Output of a DFT surrogate for possibly hypothetical materials.

formula	space group	method	piezoelectric stress coefficient e_33 maximized over crystal orientation [C/m²]
Li2ZnGe2S6	Cc	ML-r2SCAN	0.2
Li6TeS2	P312	ML-r2SCAN	0.2
Mg2SnSiP4	I-4	ML-r2SCAN	0.2
ordered In0.25Ga0.75I0.75Cl2.25O9	P63	ML-r2SCAN	0.4
LiLa(CO3)2	Pmc21	ML-r2SCAN	0.1
VAs2O7	P21	ML-r2SCAN+U and HSE06	0.4
Ag2CdSiTeS3	Cm	ML-r2SCAN+rVV10 and r2SCAN	0.3
LaAgTeS	P-4m2	ML-r2SCAN+rVV10 and r2SCAN	0.3
Ba3Sc2TeO9	P63mc	ML-r2SCAN+U and HSE06	0.7
ordered CdSn0.5Ge0.5P2	I-4	ML-r2SCAN	0.1
ScP2S6	Fdd2	ML-r2SCAN	0.1
AgMgScSe3 (silver magnesium scandium selenide)	R3m	ML-r2SCAN+rVV10 and r2SCAN	0.4